Estimated by a model fitted to DFT

With estimated r2SCAN+rVV10, we obtain for cubic HoTl(100)/cubic YRh2(111) a work of separation (WoS) of 3.5 J m⁻².